ML estimates (not calculations)

When Zn0.375Cd0.625Se/InAs0.0625P0.9375 on InP(110) is calculated with ML-HSE06+SOC (remark: this method failed a lab check), the conduction band discontinuity ΔEc (positive if higher in InAs0.0625P0.9375) is 0.10 eV. When the interface of Hg0.3125Zn0.6875S0.625Se0.375 with AlSb, coherently strained to (110)-oriented In0.125Ga0.875As is calculated with ML-HSE06+SOC (remark: this method failed a lab check), the conduction band discontinuity ΔEc (positive if higher in AlSb) is 0.48 eV. When the interface of AlGaN (Al content 87.5%) with In0.0625Al0.6875Ga0.25N, coherently strained to (0001)-oriented GaN is calculated with ML-HSE06+SOC (remark: this method failed a lab check), the conduction band discontinuity ΔEc (positive if higher in In0.0625Al0.6875Ga0.25N) is -0.53 eV. We ran ML-HSE06+SOC on GaAs0.4375Sb0.5625/In0.125Ga0.875As on In0.375Al0.625As(001) (remark: this method failed a lab check) and found that its conduction band discontinuity ΔEc (positive if higher in In0.125Ga0.875As) is -0.38 eV. When the interface of MgSSe (Se content 87.5%) with SiGe (Ge content 90.625%), coherently strained to (001)-oriented GaAs0.3125Sb0.6875 is calculated with ML-HSE06+SOC (remark: this method failed a lab check), the conduction band discontinuity ΔEc (positive if higher in Si0.09375Ge0.90625) is -0.77 eV. When the interface of AlGaAs (Al content 12.5%) with AlGaP (Al content 25%), coherently strained to (110)-oriented GaAs is calculated with ML-HSE06+SOC (remark: this method failed a lab check), the conduction band discontinuity ΔEc (positive if higher in Al0.25Ga0.75P) is 0.03 eV. We ran ML-HSE06+SOC on the interface of GaAsSb (Sb content 50%) with AlAsSb (Sb content 56.25%), coherently strained to (110)-oriented In0.875Al0.125As (remark: this method failed a lab check) and found that its conduction band discontinuity ΔEc (positive if higher in AlAs0.4375Sb0.5625) is 0.78 eV. We ran ML-HSE06+SOC on the interface of Cd0.625Mg0.375S0.4375Se0.5625 with CdMgS (Cd content 75%), coherently strained to (001)-oriented InP (remark: this method failed a lab check) and found that its conduction band discontinuity ΔEc (positive if higher in Cd0.75Mg0.25S) is -0.06 eV. When Al0.6875Ga0.3125P/Al0.9375Ga0.0625As0.625P0.375 on GaAs(001) is calculated with ML-HSE06+SOC (remark: this method failed a lab check), the conduction band discontinuity ΔEc (positive if higher in Al0.9375Ga0.0625As0.625P0.375) is 0.14 eV. When the interface of In0.8125Al0.1875As0.375P0.625 with CdSe, coherently strained to (001)-oriented GaSb is calculated with ML-HSE06+SOC (remark: this method failed a lab check), the conduction band discontinuity ΔEc (positive if higher in CdSe) is -0.23 eV. We ran ML-HSE06+SOC on the interface of GaSb with Al0.375Ga0.625As0.0625Sb0.9375, coherently strained to (110)-oriented InAs (remark: this method failed a lab check) and found that its conduction band discontinuity ΔEc (positive if higher in Al0.375Ga0.625As0.0625Sb0.9375) is 0.22 eV. When the interface of AlGaSb (Al content 6.25%) with Al0.125Ga0.875As0.875Sb0.125, coherently strained to (001)-oriented GaAs is calculated with ML-HSE06+SOC (remark: this method failed a lab check), the conduction band discontinuity ΔEc (positive if higher in Al0.125Ga0.875As0.875Sb0.125) is -0.08 eV. When the interface of InGaAs (In content 43.75%) with In0.9375Ga0.0625As0.125P0.875, coherently strained to (001)-oriented InP is calculated with ML-HSE06+SOC (remark: this method failed a lab check), the conduction band discontinuity ΔEc (positive if higher in In0.9375Ga0.0625As0.125P0.875) is 0.23 eV. We ran ML-HSE06+SOC on the interface of MgSSe (Se content 6.25%) with InAsP (P content 25%), coherently strained to (001)-oriented InP (remark: this method failed a lab check) and found that its conduction band discontinuity ΔEc (positive if higher in InAs0.75P0.25) is -1.23 eV. When the interface of ZnCdSe (Zn content 25%) with InGaAs (In content 68.75%), coherently strained to (001)-oriented GaSb is calculated with ML-HSE06+SOC (remark: this method failed a lab check), the conduction band discontinuity ΔEc (positive if higher in In0.6875Ga0.3125As) is -0.38 eV. We ran ML-HSE06+SOC on the interface of GaAsSb (Sb content 50%) with InAlP (In content 68.75%), coherently strained to (110)-oriented In0.5625Ga0.4375As (remark: this method failed a lab check) and found that its conduction band discontinuity ΔEc (positive if higher in In0.6875Al0.3125P) is 0.12 eV. We ran ML-HSE06+SOC on the interface of HgMgTe (Hg content 68.75%) with HgCdTe (Hg content 43.75%), coherently strained to (001)-oriented CdTe (remark: this method failed a lab check) and found that its conduction band discontinuity ΔEc (positive if higher in Hg0.4375Cd0.5625Te) is 0.02 eV. We ran ML-HSE06+SOC on ZnO/Al0.3125Ga0.6875N on ZnO(0001) (remark: this method failed a lab check) and found that its conduction band discontinuity ΔEc (positive if higher in Al0.3125Ga0.6875N) is 0.66 eV. We ran ML-HSE06+SOC on In0.375Ga0.625P/In0.25Ga0.75As0.6875P0.3125 on GaAs(110) (remark: this method failed a lab check) and found that its conduction band discontinuity ΔEc (positive if higher in In0.25Ga0.75As0.6875P0.3125) is -0.23 eV. When the interface of MgS0.25Se0.625Te0.125 with Hg0.375Mg0.625S0.8125Te0.1875, coherently strained to (110)-oriented InP is calculated with ML-HSE06+SOC (remark: this method failed a lab check), the conduction band discontinuity ΔEc (positive if higher in Hg0.375Mg0.625S0.8125Te0.1875) is -1.05 eV. We ran ML-HSE06+SOC on the interface of In0.9375Al0.0625As0.75Sb0.25 with AlGaSb (Al content 18.75%), coherently strained to (110)-oriented CdS0.125Se0.875 (remark: this method failed a lab check) and found that its conduction band discontinuity ΔEc (positive if higher in Al0.1875Ga0.8125Sb) is 0.91 eV. We ran ML-HSE06+SOC on the interface of InGaP (In content 56.25%) with In0.1875Al0.6875Ga0.125As0.375Sb0.625, coherently strained to (001)-oriented InP (remark: this method failed a lab check) and found that its conduction band discontinuity ΔEc (positive if higher in In0.1875Al0.6875Ga0.125As0.375Sb0.625) is 0.55 eV. We ran ML-HSE06+SOC on GaAs/InAs0.375P0.625 on InP(001) (remark: this method failed a lab check) and found that its conduction band discontinuity ΔEc (positive if higher in InAs0.375P0.625) is -0.09 eV. We ran ML-HSE06+SOC on the interface of Al0.9375Ga0.0625As0.5625P0.4375 with GaAs, coherently strained to (001)-oriented GaAs0.0625P0.9375 (remark: this method failed a lab check) and found that its conduction band discontinuity ΔEc (positive if higher in GaAs) is 0.44 eV.